Rough figures, taken from calculations and perturbed at random

monoclinic HfO2 (P21/c), In on Hf's site next to Ti on Hf's site / approximate hybrid DFT (HSE06) / binding energy (positive if they attract) (In_Hf(-1) + Ti_Hf(-1) → In_Hf–Ti_Hf(-2)): -0.35 eV
wurtzite AlN, O(i) migration, charge state -2 / approximate DFT (r2SCAN) / migration barrier (within the (0 0 1) plane): 1.26 eV
4H-SiC, Ga incorporated on the Si sublattice paired with Ga incorporated on the Si sublattice (Ga(Si)–Ga(Si)) / approximate hybrid DFT (HSE06) / transition level above valence band (-1/-2): 0.95 eV
monoclinic ZrO2, C incorporated on the O sublattice paired with Ge incorporated on the Zr sublattice (C(O)–Ge(Zr)) / approximate hybrid DFT (HSE06) / binding energy (positive if they attract) (C_O(-2) + Ge_Zr(0) → C_O–Ge_Zr(-2)): 1.58 eV